At the ML-r²SCAN level, O6 Te2 Ti1 (Pa-3, No. 205) shows an ε∞ (r2SCAN) of 4.56. At the ML model of a dielectric-dependent hybrid with spin–orbit coupling level, β-Al1.25Ga0.75O3/β-Al1.25In0.5Ga0.25O3 on β-Al0.5Ga1.5O3(001) (remark: this method failed a lab check) shows a conduction band offset Ec(β-Al1.25In0.5Ga0.25O3) − Ec(β-Al1.25Ga0.75O3) of -0.73 eV. According to ML-r2SCAN with HSE06 band edges, ScNi2 on 3C-SiC(110) (remark: this method failed a lab check) has a barrier height ΦBn of 0.60 eV. According to ML-r²SCAN, Zn7MoPt3Rh2 (I4/mmm) has an ωp of 4.35 eV. According to ML-r²SCAN, ScTi2Mn (Immm) has an estimated energy band gap of 0.00 eV. At the ML-r²SCAN level, the (20-21) surface plane of Ru1 Zn1 Zr2 (P6_3/mmc, No. 194) shows a γ_surf of 1.67 J m-2. At the ML-HSE06 level, the (001) surface plane of Ag1 S2 Sm1 (P2_1/c, No. 14) (from the bulk band edges) (remark: 4f levels left out) shows an ionization potential of 6.00 eV. At the ML-r2SCAN+rVV10 level, the V-terminated VB2 (0001) (aluminium diboride structure)–CuPd (110) interface (remark: this method failed a lab check) shows a work of separation (WoS) of 4.78 J m-2.